ML estimates for possibly hypothetical materials:

Within ML-HSE, MoO(P2O7) in C2/m is found to have an estimated bandgap of 2.76 eV.

ordered Zn0.25Hg0.75S in P-43m was studied in an ML model of an optimally tuned hybrid with spin-orbit coupling, where its estimated bandgap equals 1.11 eV.

Within ML-HSE, Mn7V2Fe14PdO41 in Cc is found to have an estimated bandgap of 1.91 eV.

SnGe6Te4O4 in P2221 was studied in ML-HSE, where its estimated bandgap equals 0.88 eV.

YAc3O4Te2 in C2/m was studied in ML-HSE, where its estimated bandgap equals 2.62 eV.

BaMnP2O7 in P-1 was studied in ML-HSE, where its estimated bandgap equals 5.62 eV.

Co20TaSe42 in P-3 was studied in ML-HSE, where its estimated bandgap equals 0.00 eV.

Na5Ag5H4Cl4F2 in Ccc2 was studied in ML-HSE, where its estimated bandgap equals 2.51 eV.

Au3SbO4 in I-42m was studied in ML-HSE, where its estimated bandgap equals 0.00 eV.

Within ML-DD-RSH-CAM with spin-orbit coupling, MgCdGa4S8 in P-4 is found to have an estimated bandgap of 4.19 eV.

Ag2HgS2 in C2/m was studied in ML-HSE, where its estimated bandgap equals 1.92 eV.

Within ML-HSE, C18F33N3O5 in P1 is found to have an estimated bandgap of 5.05 eV.

Rb2In2As3 in C2/m was studied in ML-HSE, where its estimated bandgap equals 0.71 eV.

Within ML-HSE, HfPN2 in R3m is found to have an estimated bandgap of 0.00 eV.

Within ML-HSE, RbBa4In3N6 in P-1 is found to have an estimated bandgap of 1.62 eV.

Within ML-HSE, BaNi4SbTeIr in Pm is found to have an estimated bandgap of 0.00 eV.

CdCaFeAlO5 in P212121 was studied in ML-HSE, where its estimated bandgap equals 3.23 eV.

Within ML-HSE, SrZnNiO3 in Pmmm is found to have an estimated bandgap of 2.71 eV.

Within ML-GW (G₀W₀@r²SCAN), YAlN2 in Pnma is found to have an estimated bandgap of 2.96 eV.

Within ML-HSE, Cs2SBr6 in Fm-3m is found to have an estimated bandgap of 2.15 eV.

Within ML-HSE, PbCdF4 in Cmc21 is found to have an estimated bandgap of 5.28 eV.

SrMnSi2O6 in C2/c was studied in ML-HSE, where its estimated bandgap equals 4.61 eV.

CaMg2(SO4)3 in P63/m was studied in ML-HSE, where its estimated bandgap equals 7.87 eV.

Within ML-HSE, Gd2Ta3Nb3O18 in Ima2 is found to have an estimated bandgap of 4.38 eV.

Within ML-HSE, TbPO4 in P2/c (remark: 4f levels left out) is found to have an estimated bandgap of 7.62 eV.

Within ML-HSE, Sr2TmSc3Te5S3 in P-3 (remark: 4f levels left out) is found to have an estimated bandgap of 1.47 eV.

NaK2CdF5 in I4/mcm was studied in ML-HSE, where its estimated bandgap equals 5.86 eV.

Within ML-HSE, KSr9Ga4CN9 in Cmcm is found to have an estimated bandgap of 1.23 eV.

K2PuUS4 in P2/m was studied in ML-HSE, where its estimated bandgap equals 0.47 eV.

Sr5MnS6 in C2/m was studied in ML-HSE, where its estimated bandgap equals 3.32 eV.

ordered LaTa0.5Nb0.5P2O12Se in P1 was studied in ML-HSE, where its estimated bandgap equals 4.36 eV.

BaAu2(SbO3)2 in Cm was studied in ML-HSE, where its estimated bandgap equals 1.65 eV.